Sr2MnAs2 in Cmmm
functional: ML-r2SCAN
predicted band gap: 0.80 eV